These calculated values have been blurred a little, so none is exact

With approximate HSE06, we obtain for carbon in place of one boron atom paired with an O_N substitution in bulk hexagonal BN a fixed-charge binding energy for C_B(0) + O_N(+1) → C_B–O_N(+1) of -0.56 eV.

With approximate HSE06, we obtain for C on the Si site next to C at a Si site in 3C-SiC a ε(+2/+1) − E_V of 0.35 eV.

Calculations on the nearest-neighbour pair of Sr on the La sublattice and a vacancy left by a missing La atom in rhombohedral LaAlO3 with approximate HSE06 (remark: Sr_La–v_La(0) has rearranged away from the named sites; the host may rearrange around Sr_La–v_La(0)) yield a binding energy (positive if they attract) (Sr_La(-1) + v_La(+1) → Sr_La–v_La(0)) of 0.92 eV.

With approximate r2SCAN, we obtain for interstitial C diffusion in Si3N4 [P63/m] (β-phase, charge -2) a long-range migration barrier (along [0 0 1]) of 1.8 eV.

With approximate r2SCAN, we obtain for Li_i carrying total charge +1 in zinc-blende BAs a kinetic barrier to long-range diffusion (in all three dimensions) of 1.02 eV.

With approximate HSE06, we obtain for fluorine on the oxygen site next to scandium replacing a hafnium atom in HfZrO4 [Pc] (an ordered alloy) an energy of the +1/0 transition above the valence band top of 0.75 eV.

With approximate HSE06, we obtain for a Zn_Si substitution beside As at a Si site in silicon a CBM-referenced depth of ε(+1/0) of 1.1 eV.

With approximate HSE06, we obtain for Si on the La sublattice and N substituting for O side by side in A-La2O3 (remark: N_O–Si_La(+6) may not be converged; the host may rearrange around N_O(+5); N_O(+5) may not be converged) an energy released by the reaction N_O(+5) + Si_La(+1) → N_O–Si_La(+6) of 1.11 eV.

With approximate r2SCAN, we obtain for the Li interstitial [+1] in Y3Al5O12 [Ia-3d] (garnet) a kinetic barrier to long-range diffusion (in all three dimensions) of 0.06 eV.

Calculations on S_N + V_N complex with charge +2 in wurtzite AlN with approximate r2SCAN (remark: The guest and the vacancy have formal charges of one sign, so they may repel, and be kept together only by the definition) yield a hopping barrier for long-range diffusion (within the (0 0 1) plane) of 4.7 eV.

Calculations on Si substituting for Hf with Ca substituting for Hf as its nearest neighbour in m-HfO2 with approximate HSE06 (remark: some electrons of Ca_Hf–Si_Hf(-4) may be the host's own; Ca_Hf–Si_Hf(-4) may not be converged; some electrons of Si_Hf(-2) may be the host's own) yield a pair binding energy (Ca_Hf(-2) + Si_Hf(-2) → Ca_Hf–Si_Hf(-4)) of -0.52 eV.

Calculations on Se on S's site next to Ti on Mo's site in 2H-MoS2 [P63/mmc] with approximate HSE06 yield a -1/-2 level, VBM-referenced of 1.39 eV.

Calculations on Zn on the In sublattice paired with the N_P substitutional defect at nearest-neighbour distance in ZB InP with approximate HSE06 (remark: at or just beyond a band edge in HSE06) yield a 0/-1 charge-state transition energy above the VBM of 0.26 eV.

With approximate HSE06, we obtain for the Ti_Hf-V_O pair in zircon-type HfSiO4 a neutral binding energy of 0.89 eV.

With approximate HSE06, we obtain for Te on the P sublattice and the P monovacancy side by side in zinc-blende GaP (remark: Te_P–v_P can rearrange into a lower defect; v_P can rearrange into a lower defect) a binding energy (Fermi level at mid-gap) of 0.89 eV.

With approximate HSE06, we obtain for the Sb_Ge substitutional defect next to a single Ge vacancy in rutile GeO2 [P42/mnm] (remark: the host may rearrange around Sb_Ge–v_Ge(0)) a ε(0/-2) referenced to the valence band edge of 1.74 eV.

With approximate r2SCAN, we obtain for the W_Al-V_Al pair in Al (fcc) a migration barrier (in all three dimensions) of 2.09 eV.

With approximate HSE06, we obtain for the Sn_In-W_In complex in crystalline InGaZnO4, with Ga and Zn ordered in rows a binding energy for Sn_In(+1) + W_In(+2) → Sn_In–W_In(+3) of -0.57 eV.

With approximate HSE06, we obtain for the B_Si-P_Si complex in α-quartz SiO2 a +1/0 ionization level above the VBM of 0.75 eV.

Calculations on the V_Ga-V_N pair in hexagonal GaN with approximate HSE06 yield a E(0/-1) − E_VBM of 1.31 eV.

With approximate HSE06, we obtain for the S-on-Ge substitution paired with Bi at a site normally held by Ge at nearest-neighbour distance in diamond-cubic Ge [Fd-3m] a complex binding energy for total charge +1 of 0.99 eV.

With approximate HSE06, we obtain for Si on Al's site next to Ti on Al's site in alpha-Al2O3 [R-3c] an equilibrium binding energy at mid-gap of 0.07 eV.

With approximate HSE06, we obtain for the +2 state of diffusing S interstitials in CaF2 (fluorite-type) a migration enthalpy (in all three dimensions) of 0.74 eV.

With approximate r2SCAN, we obtain for Ga_int in charge state +3 in TiO2 (rutile) a migration barrier (along [0 0 1]) of 0.1 eV.

With approximate r2SCAN, we obtain for the +2 state of Se_Te bound to a nearest-neighbour Te vacancy in ZnTe [F-43m] (zinc-blende) a rate-limiting migration barrier (in all three dimensions) of 1.91 eV.

With approximate HSE06, we obtain for F substituting for O next to the H interstitial in wurtzite ZnO (remark: F_O–H_i(+2) is lower with its parts further apart) an energy lowering upon pairing, F_O(+1) + H_i(+1) → F_O–H_i(+2) of 0.22 eV.

Calculations on the Na_Mg-V_Mg complex in periclase (MgO) with approximate HSE06 yield a transition level for 0/-1 relative to the VBM of 0.71 eV.

With approximate HSE06, we obtain for Ge on Zr's site next to N on O's site in m-ZrO2 a transition level above valence band (+3/+1) of 2.27 eV.

Calculations on the interstitial Ni atom in the 0 charge state in Si2N2O [Cmc21] (orthorhombic) with approximate HSE06 yield a migration barrier (along [0 0 1]) of 0.26 eV.

Calculations on the Ti_Ni-V_Ni pair in NiSi2 (fluorite-type) with approximate r2SCAN (remark: In r2SCAN the search met a form with two or more host atoms on other elements' sites, 1.3 eV under the path's top; The r2SCAN search in 96 sites also met a path whose top is at only about 2.2 eV) yield a migration barrier (at least along [1 0 1]) of 2.87 eV.

Calculations on the 1NN complex of C occupying one S site with a vacancy left by a missing W atom in 2H-WS2 with approximate HSE06 yield a complex binding energy for total charge -2 of 0.78 eV.

Calculations on the interstitial Ca atom with charge +2 in C [Fd-3m] (diamond-cubic, unpaired electrons: 2) with approximate r2SCAN (remark: In r2SCAN a form with the displaced host atom further from the guest, or the host further rearranged, lies up to 0.6 eV below the lowest compact form; If the spin changes on the way, to 0 unpaired electrons, the barrier in r2SCAN could be as low as 2.29 eV, or lower if opposite spins part; If the spin changes on the way, to 0 unpaired electrons, the barrier in HSE06 could be as low as 2.50 eV, or lower if opposite spins part) yield a migration barrier (in all three dimensions) of 2.02 eV.